Estimates, from a fitted model

# ML-estimated static dielectric constant; ML-estimated Debye characteristic temperature [K]; ML-estimated highest optical mode frequency [cm⁻¹]
germanium(II) oxide (GeO) (space group P4_2/mmc), 14.4 380 572
YCr2BTeO5, 13.1 370 1187
YbLi0.15Ag0.85O2, 15.4 290 643
As2 Li2 O7 Sr1, 8.5 400 941
Lu1.96Dy0.04SO2, 13.3 370 509
Cu1 O9 Si3 Ti1, 7.5 560 1153
Sr3YNb3O12, 35.4 450 854
Fe3 Li4 O15 Pr2 Sr3, 21.5 470 693
Li2CeAs2, 20.0 300 348
Ba3 O8 Ta2, 15.4 260 853
Ba1.92Nd0.04Ce0.04Ca0.2Mg0.8Ge2O7, 9.3 380 872
CaMo0.7O4W0.3, 10.5 370 916
Dy1 O6 Sr2 V1, 19.0 420 833
As2 Cs1 Fe1 O7, 9.8 340 969
La1 O6 Sr2 Ta1, 29.4 380 759
RbBr·2H2O, 5.7 210 3067
Ni1 O2 Pd1, 11.0 400 646
PrTe4.109Se1.761, 33.7 170 196
Eu1 Nb1 O6 Ti1 (space group Pnma), 36.4 470 868
TiCoSe3 (space group R-3), 26.5 260 296
CuBiO2, 23.4 240 635
Al2 F12 Mo1, 5.2 400 842
O3 Sc1 Yb1, 23.1 500 660
Br15Na9Sc2, 6.6 180 244